Learned estimates of DFT results for materials that may not exist (not simulated directly):

- film of cubic Ir(100) on cubic BaZrO₃(110): ML-r2SCAN+rVV10 with HSE06 band edges (remark: this method failed a lab check) Ec − EF at the interface 1.5 eV
- amorphous Si81Mg11Y8 oxynitride with 14% N: an ML model of a learned potential density ρ 2.7 g/cc